RuIr5 (space group P4/mmm)
functional: ML-DFT (r2SCAN)
volume-normalised absorption cross-section of a small spherical particle in water over 700–1350 nm: 1.92 μm²/μm³

SrBe(PO<sub>4</sub>)F (space group No. 9)
functional: ML-DFT (r2SCAN)
IR intensity summed over all modes: 5046 km/mol

CsBi<sub>4</sub>O<sub>6</sub>At (space group No. 191)
functional: ML-r2SCAN+rVV10
volume per atom: 22.7 Å^3/atom

ThUC<sub>2</sub> (space group No. 166)
functional: ML-DFT (PBEsol)
crystallographic density D<sub>x</sub>: 12.5 g cm⁻³

CaTiN2 (space group P4/nmm), at 300 K
functional: ML-DFT (r2SCAN)
percentage of the inverse lifetime of heat-carrying phonons due to four-phonon collisions: 10.3

Ac<sub>2</sub>Ce<sub>2</sub>S<sub>2</sub>F<sub>5</sub> (space group No. 47)
functional: ML-DFT (r2SCAN)
A^U: 0.63

UVB4 (space group Pbam)
functional: ML-DFT (r2SCAN)
longitudinal speed of sound: 7.48 km s⁻¹

LuAgS<sub>2</sub> (space group No. 186)
functional: ML-r2SCAN shifted to the HSE06 gap
ideal PCE at 0.5 μm absorber thickness (direct transitions only): 1.4 %